A fitted model's guesses (not simulated directly).

ScTa5N5 (space group C2/m) / ML-DFT-r2SCAN / elastic shear modulus: 169 GPa